Crystal  Symmetry  Case  Functional  Remark  Result
AlAs/In0.9375Ga0.0625As0.875P0.125 on Ge(110)  -  -  ML-HSE06 + spin-orbit coupling  this method failed a lab check  conduction band offset of In0.9375Ga0.0625As0.875P0.125 with respect to AlAs -0.61 eV
In1 Mg2 N4 Sb1  Pmn2_1, orthorhombic  aluminum substituting for magnesium (AlMg)  ML-r²SCAN with HSE06 band edges  further charges may be stable  (+1/0) donor level above the valence band 2.21 eV
Ce1 Cl6 In2 Na1  R3, rhombohedral  -  ML-HSE06  -  predicted E_gap 4.19 eV
Cu1 In1 Ir2  I4/mmm, tetragonal  -  ML-r2SCAN  -  modulus of rigidity 72 GPa
F3 Na1 Pd1  Pnma, orthorhombic  (121) surface plane, from the bulk band edges  ML-r2SCAN  -  ionization potential (IP) 6.40 eV
β-Al0.25In0.5Ga1.25O3/β-Al0.25Ga1.75O3 on β-Al0.75Ga1.25O3(001)  -  -  an ML model of a dielectric-dependent hybrid + spin-orbit coupling  this method failed a lab check  valence band offset of β-Al0.25In0.5Ga1.25O3 with respect to β-Al0.25Ga1.75O3 0.26 eV
Ag1 Pd4 Sm3  Cmmm, orthorhombic  -  ML-r2SCAN  -  formation energy per atom -0.80 eV atom⁻¹
Li2 N5 Ti2 V1  Cmc2_1, orthorhombic  -  ML-r2SCAN  -  incompressibility 138 GPa
amorphous strontium tantalum silicon oxynitride (Sr0.45Ta0.36Si0.19O1.195N0.357)  -  -  ML-HSE06  a learned potential made the glass  predicted bandgap energy with band tails included 3.93 eV
Cs4Sc4PaTaS12  P-1  (010) surface  ML-r²SCAN+rVV10  -  surface energy σ 0.41 J/m2
1L-WSSe (S side down)/Ag(110) interface  -  -  ML-r²SCAN+rVV10 with HSE06 band edges  this method failed a lab check  barrier height ΦBn 0.29 eV
Ir1 Tc3  Cmme, orthorhombic  (100) surface plane  ML-PBEsol  -  vacuum work function 4.91 eV
Br3 Cs1 Pb1  Cmcm, orthorhombic  -  ML-HSEsol  without LO-TO splitting  top zone-centre optical mode 140 cm^-1
Br2 Pa1 S1  P2_1/m, monoclinic  -  ML-r²SCAN+rVV10  -  electron effective mass 14.8 m_0
C2 Na1 O6 Rb3  P-3m1, trigonal  -  ML-HSE06  -  predicted E_gap 5.08 eV
Ag1 Ge1 Sb1 Se1  R3m, rhombohedral  -  ML-r²SCANh  -  formation energy per atom -0.09 eV atom⁻¹
Be1 Hf6 Sb2  P-62m, hexagonal  -  ML-PBEsol  -  formation energy per atom -0.49 eV atom⁻¹
As1 Ca4 Ga5  P-42m, tetragonal  -  ML-r2SCAN  -  plasma frequency 3.06 eV
Ca5 Cu2 N4  P4/ncc, tetragonal  calcium vacancy (VCa)  ML-HSE06  further charges may be stable  acceptor ionization energy (0/-1) 0.45 eV
Au(001) on WSi2(101) (molybdenum disilicide structure)  -  -  ML-r²SCAN+rVV10  this method failed a lab check  W_sep 2.84 J/m2
In2 P4 Sr3  Pnnm, orthorhombic  (100) surface plane, from the bulk band edges  ML-HSE06  -  ionization potential (IP) 3.62 eV
Al2 F6 Rb1  Fd-3m, cubic  -  ML-r²SCAN+U  -  predicted E_gap 0.00 eV
SrAs(10-10)/BaS(100)  -  -  ML-r²SCAN+rVV10 with HSE06 band edges  -  valence band offset of SrAs with respect to BaS 2.04 eV
amorphous Co0.39Zn0.22Ta0.2P0.19  -  -  ML-r2SCAN  a learned potential made the glass; the modulus is about 15% above a fully relaxed glass's  elastic modulus (E) 150 GPa